These calculated values have been blurred a little, so none is exact

monoclinic HfO2 [P21/c], Ta on Hf's site next to Zr on Hf's site / approximate HSE06 / binding energy (positive if they attract) (Ta_Hf(+1) + Zr_Hf(0) → Ta_Hf–Zr_Hf(+1)): 0.19 eV
HfZrO4 [Pc], C on O's site next to F on O's site, an ordered alloy / approximate HSE06 / binding energy (positive if they attract) (C_O(-2) + F_O(0) → C_O–F_O(-2)): 0.58 eV
β-silicon nitride, complex of boron replacing silicon and hafnium replacing silicon / approximate HSE06 (remark: some electrons of B_Si–Hf_Si(-3) may be the host's own; some electrons of Hf_Si(-2) may be the host's own) / binding energy (positive if they attract) (Fermi level at the conduction band's bottom): -0.61 eV
4H-silicon carbide, complex of arsenic replacing silicon and chlorine replacing carbon / approximate HSE06 / binding energy (positive if they attract) (As_Si(+1) + Cl_C(-1) + e⁻ → As_Si–Cl_C(-1)): 1.08 eV
GaAs (gallium arsenide), complex of magnesium replacing gallium and an arsenic vacancy / approximate HSE06 (remark: v_As can rearrange into a lower defect) / binding energy (positive if they attract) (Mg_Ga(-1) + v_As(+1) → Mg_Ga–v_As(0)): 0.44 eV
wurtzite AlN [P63mc], Ca on Al's site next to Zr on Al's site / approximate HSE06 / binding energy (positive if they attract) (between neutral defects): 3.67 eV
GaN (gallium nitride), complex of aluminum replacing gallium and lithium replacing gallium / approximate HSE06 / binding energy (positive if they attract) (between neutral defects): -0.35 eV
Si (silicon), complex of substitutional bismuth and substitutional tin / approximate HSE06 / binding energy (positive if they attract) (between neutral defects): 0.07 eV
monoclinic ZrO2 [P21/c], Ge on Zr's site next to Y on Zr's site / approximate HSE06 / binding energy (positive if they attract) (Ge_Zr(-2) + Y_Zr(-1) → Ge_Zr–Y_Zr(-3)): -0.66 eV
InGaZnO<sub>4</sub> (IGZO) [#10], complex of an indium vacancy and an interstitial hydrogen atom, long-range-ordered alloy / approximate HSE06 (remark: the host may rearrange around v_In–H_i(0); the host may rearrange around v_In(0)) / binding energy (positive if they attract) (between neutral defects): 3.24 eV
β-Ga2O3 [C2/m], Ca on Ga's site next to Hf on Ga's site / approximate HSE06 / binding energy (positive if they attract) (Ca_Ga(-1) + Hf_Ga(+1) → Ca_Ga–Hf_Ga(0)): 0.6 eV
Ge (germanium), complex of substitutional nitrogen and substitutional tin / approximate HSE06 / binding energy (positive if they attract) (N_Ge(0) + Sn_Ge(0) → N_Ge–Sn_Ge(0)): 0.29 eV
BN (boron nitride) [#216], complex of oxygen replacing nitrogen and an interstitial hydrogen atom / approximate HSE06 / binding energy (positive if they attract) (between neutral defects): 3.93 eV
2H-MoS2 [P63/mmc], Cl on S's site next to P on S's site / approximate HSE06 / binding energy (positive if they attract) (Cl_S(0) + P_S(-1) → Cl_S–P_S(-1)): 0.65 eV
bixbyite indium oxide, complex of carbon replacing oxygen and molybdenum replacing indium / approximate HSE06 (remark: a level of C_O–Mo_In may be missing) / binding energy (positive if they attract) (between neutral defects): 2.1 eV
sphalerite (zinc sulfide), complex of aluminum replacing zinc and sodium replacing zinc / approximate HSE06 / binding energy (positive if they attract) (Fermi level at the conduction band's bottom): 0.78 eV
tetragonal germanium dioxide, complex of aluminum replacing germanium and fluorine replacing oxygen / approximate HSE06 / binding energy (positive if they attract) (between neutral defects): 4.22 eV
InP (indium phosphide), complex of silicon replacing indium and zinc replacing indium / approximate HSE06 / binding energy (positive if they attract) (Fermi level at the valence band's top): 0.08 eV
cubic BAs [F-43m], vacancy of As next to a vacancy of B / approximate HSE06 (remark: v_As–v_B(-1) can rearrange into a lower defect; v_As–v_B can rearrange into a lower defect; v_As(0) can rearrange into a lower defect) / binding energy (positive if they attract) (v_As(0) + v_B(-1) → v_As–v_B(-1)): 2.52 eV
α-quartz silica, complex of sulfur replacing oxygen and zirconium replacing silicon / approximate HSE06 / binding energy (positive if they attract) (S_O(0) + Zr_Si(0) → S_O–Zr_Si(0)): 0.3 eV
rutile TiO2 [P42/mnm], Al on Ti's site next to a vacancy of O / approximate HSE06 (remark: sensitive to the host's soft mode) / binding energy (positive if they attract) (Fermi level at the host's own trapped hole's level): 0.21 eV
ZnO (zinc oxide), complex of copper replacing zinc and nitrogen replacing oxygen / approximate HSE06 / binding energy (positive if they attract) (Cu_Zn(0) + N_O(0) → Cu_Zn–N_O(0)): 0.13 eV
HfSiO4 [I41/amd], F on O's site next to a vacancy of Si / approximate HSE06 (remark: F_O–v_Si can rearrange into a lower defect; v_Si(-4) may not be converged; v_Si can rearrange into a lower defect) / binding energy (positive if they attract) (F_O(+1) + v_Si(-4) → F_O–v_Si(-3)): 3.49 eV
tetragonal strontium titanate [#140], complex of an oxygen vacancy and an interstitial hydrogen atom / approximate HSE06 (remark: sensitive to the host's soft mode; the perfect host can distort, which the reference lacks; the atom fills the vacancy) / binding energy (positive if they attract) (v_O(+2) + H_i(+1) + 2 e⁻ → v_O–H_i(+1)): 2.08 eV
α-alumina, complex of magnesium replacing aluminum and zinc replacing aluminum / approximate HSE06 / binding energy (positive if they attract) (Mg_Al(0) + Zn_Al(+1) → Mg_Al–Zn_Al(+1)): 0.41 eV
romarchite (tin monoxide), complex of yttrium replacing tin and an oxygen vacancy / approximate HSE06 (remark: Y_Sn–v_O(+1) has rearranged away from the named sites) / binding energy (positive if they attract) (between neutral defects): 0.33 eV
2H-tungsten disulfide [#194], complex of chlorine replacing sulfur and molybdenum replacing tungsten / approximate HSE06 / binding energy (positive if they attract) (Fermi level at the conduction band's bottom): 0.36 eV
2H-tungsten diselenide [#194], complex of a tungsten vacancy and an interstitial hydrogen atom / approximate HSE06 / binding energy (positive if they attract) (between neutral defects): 1.17 eV
cuprite cuprous oxide, complex of an interstitial hydrogen atom and an interstitial hydrogen atom / approximate HSE06 / binding energy (positive if they attract) (H_i(0) + H_i(0) → H_i–H_i(0)): 1.36 eV